These calculated values have been blurred a little, so none is exact.

Within the approximate r2SCAN approximation, the (6+/0) CTL above the VBM for a complex of an O vacancy and C on the O site (V_O–C_O) in monoclinic zirconium oxide (remark: C_O–v_O(+6) may not be converged) takes the value about 1.82 eV.
With approximate HSE06, the (0/-) CTL above the VBM for a complex of a N vacancy and Ca on the Al site (V_N–Ca_Al) in w-aluminium nitride is about 4.26 eV.
The entry for a complex of S on the O site and Lu on the Hf site (S_O–Lu_Hf) in monoclinic hafnium dioxide (remark: a level of Lu_Hf–S_O may be missing) records the approximate HSE06 (3+/+) CTL above the VBM as 1.60 eV.
The (2+/+) CTL above the VBM that approximate r2SCAN assigns to a complex of P on the Te site and P on the Te site (P_Te–P_Te) in sphalerite-type cadmium(II) telluride (remark: a lower state of P_Te–P_Te(+1) may be missing) is about -0.05 eV.
Within the approximate HSE06 approximation, the (2+/0) CTL above the VBM for a complex of a N vacancy and Mg on the Ga site (V_N–Mg_Ga) in wurtzite gallium(III) nitride takes the value 0.6 eV.
For a complex of W on the Hf site and Sr on the Hf site (W_Hf–Sr_Hf) in m-hafnium dioxide (remark: the host may rearrange around Sr_Hf–W_Hf(+2)), the approximate HSE06 (2+/0) CTL above the VBM is 0.67 eV.
With exchange and correlation described by approximate PBE0, the (+/0) CTL above the VBM for a complex of an O vacancy and Hf on the Ga site (V_O–Hf_Ga) in β-gallia (C2/m, No. 12) (remark: at or just beyond a band edge in HSE06) is about 4.95 eV.
Density functional theory with approximate r2SCAN puts the (0/-) CTL above the VBM for a vacancy of N next to interstitial H in wurtzite AlN (P63mc) at 4.14 eV.
The approximate r2SCAN (2+/+) CTL above the VBM for C on the O site (C_O) in polar orthorhombic hafnium dioxide (Pca21, No. 29) is about 2.47 eV.
